Estimates, from a fitted model

IIRC the ML-estimated highest phonon frequency of Ba2Ca2Re2P2O5 is around 720 cm⁻¹. CsAg(CN)2 is characterized by a room-temperature ML-estimated highest zone-centre phonon frequency of 2300 cm⁻¹.